Machine-learning estimates, not calculations

formula; theory; remark; work of separation [J/m2]
orthorhombic Nb₂B₃(010)/cubic Li₂S(111) stack; ML-r2SCAN+rVV10; this method failed a lab check: work of separation; 1.44
hexagonal WN(0001)/rhombohedral LiPb(10-11) stack; ML-r2SCAN+rVV10; -; 3.2
orthorhombic Nb₅B₆(010)/monoclinic ZrO₂(110) stack; ML-r2SCAN+rVV10; this method failed a lab check: work of separation; 2.18
TaN(10-11) [P-6m2]/trigonal Ge₂Sb₂Te₅(0001) stack; ML-r2SCAN+rVV10; this method failed a lab check: work of separation; 2.18
I41md NbP(001) on Pm-3m LaZn(110); ML-r2SCAN+rVV10; -; 3.13
cubic PrMg(110)/tetragonal Pt₂Si(101) stack; ML-r2SCAN+rVV10; -; 3.08
orthorhombic YGe₃(010)/tetragonal ZrH₂(101) stack; ML-r2SCAN+rVV10; -; 2.18
cubic Nb₃Sn(100)/W(110) [Im-3m] stack; ML-r2SCAN+rVV10; -; 4.46
cubic Mo(110)/cubic HfIr₃(110) stack; ML-r2SCAN+rVV10; -; 5.69
triclinic HfZrO₄(001) [baddeleyite (001)]/hexagonal LaSeF(0001) stack; ML-r2SCAN+rVV10; -; 1.41
tetragonal In(001)/cubic BP(110) stack; ML-r2SCAN+rVV10; this method failed a lab check: work of separation; 1.32
P4/nmm TaMoN(001) on Im-3m Na(100); ML-r2SCAN+rVV10; -; 0.72